Calculated results with some random noise added

approximate HSE06 gives substitutional S on the O site paired with In occupying one Hf site at nearest-neighbour distance in monoclinic HfO2 [P21/c] (remark: a level of In_Hf–S_O may be missing) a neutral complex dissociation energy of 2.17 eV.